A fitted model's guesses for known or invented materials (not first-principles results).

ML-r²SCAN+rVV10 run on monolayer SnS on Zn(10-10) finished: work of adhesion W_adh for rigid separation = 0.52 J/m^2